In place of calculations or measurements, all entries below give a machine-learned model's estimate of what the named method would yield. Some random noise has been added.

With the surrogate r2SCAN functional, the separation energy per unit area (after relaxation, impurity kept on the side that minimizes the energy) for Ca(111) on B-ended W2B(001) (CuAl2 structure) with 3.2 atoms of O per square nanometre trapped beneath the film (remark: not checked against measurements) works out to 1.5 J/m².
Within surrogate r2SCAN, the interfacial segregation energy (energy at the preferred interface site, taking the semiconductor interior as zero) for Sn at a site normally held by Si located at the Si(111)/Hf3Si2 (U3Si2 type) boundary (remark: an idealized interface) comes to -0.84 eV.
Our surrogate HSE06 estimate of the neutral-state binding energy for the Zr-on-N substitution and the V_N defect side by side in orthorhombic Si2N2O is about 2.0 eV.
At the surrogate r2SCAN+rVV10 level, the relaxed work of separation (cost per unit area of detaching the film, with the impurity on the more favourable face) for ζ-Fe2N-type Mo2C(111) coated with Cu(001), with N at 0.50 monolayer coverage at the boundary (remark: this method has passed no lab check, and failed one on pairs that react) is about 2.3 J/m².
What does surrogate r2SCAN give for the best-site segregation energy of substitutional S at the buried interface of LaGe (relaxed from COD 7222537)-covered SiGe(001) (remark: an idealized interface)? about -2.5 eV.
Surrogate HSE06 pairwise binding energy for the nearest-neighbour configuration of P substituting for F and the La-on-Ca substitution in CaF2 (remark: all defects neutral): about 4.17 eV.
Going by surrogate r2SCAN, the interfacial segregation energy for an interface between amorphous Hf0.6Mg0.4O1.6 and Si(001) containing the Fe_i defect (remark: an idealized interface; a learned potential made the glass) should be 0.0 eV.
The predicted defect-pair binding energy (all species neutral, positive for attraction) for Re on the Ge sublattice and the P_Ge substitutional defect in adjacent positions in the Ge lattice, using surrogate HSE06, is 1.4 eV.
With the surrogate HSE06 functional, the interstitial detachment energy (cost of moving the added interstitial far from the cluster, all species neutral) for a monovacancy with one P substituted in its first shell in Ge after capturing interstitial B works out to 5.23 eV.
In this work, the binding energy (cost of moving the two defects far apart, all species neutral) for substitutional W on the Sr site immediately neighbouring a single Li interstitial in tetragonal SrTiO3 at the surrogate HSE06 level is about 1.8 eV.
Note that the surrogate r2SCAN interface segregation energy (referenced to the dopant inside the semiconductor, negative if the best interface site attracts it) for a single Zn atom replacing Si where CaGe (CrB type) meets Si(001) (remark: an idealized interface) is -1.01 eV.
For the 1NN complex of interstitial H with a single Mg atom replacing Si in Si3N4, we find the surrogate HSE06 binding energy (energy released when two neutral defects form a neutral pair) to be 4.54 eV.
The predicted pair binding energy for the Li-on-Ge substitution in the first coordination shell of the Si_Ge substitutional defect in Ge (remark: all defects neutral), using surrogate HSE06, is 0.3 eV.
The surrogate HSE06 number for the neutral-pair binding energy (positive when the pair is more stable than its separate neutral parts) of Si occupying one O site paired with the Pd interstitial at nearest-neighbour distance in fluorite CeO2 is about 2.75 eV.
The relaxed work of separation (impurity left on the energetically preferred surface) obtained with surrogate r2SCAN+rVV10 for the Ni(111)/ZrO2(001) (baddeleyite structure) stack with 9.9e14 O atoms per square centimetre between the layers (remark: this method failed a lab check: a work of adhesion's change between two substrates) is 0.85 J/m2.
For reference, the surrogate HSE06 trapping energy (energy released when the neutral cluster binds one more neutral interstitial) for the defect in silicon made by adding an extra Mn atom between lattice sites to a vacancy with one As on neighbouring lattice sites is 3.5 eV.
